Estimates, from a fitted model

Each compound, then its ML-estimated band gap energy [electron-volts]
Cs1.84Rb0.16PdBr6, 1.56
Cs3Sb0.64Bi1.36Cl9, 2.87
ScS0.92O0.08I, 2.44
CdCu4SeO4, 1.53
Mg0.7Mn0.3SiN2, 4.33
Cs2Zn(SnSe3)2, 2.03
In2FeO4, 1.98
CoCuMo3O8 (P63mc), 1.09
Ba5B3Br0.72Cl0.28O9, 5.10
Rb2NaInBr6, 3.38
Sr2CaP2, 2.02
yttrium oxyselenide (Y2O2Se), 3.69
Yb(AgS)3, 1.47
Cd0.9Mg0.1Te, 1.71
CuIn0.21Ga0.79S1.88Se0.12, 2.10
HfS1.5Se0.5, 1.69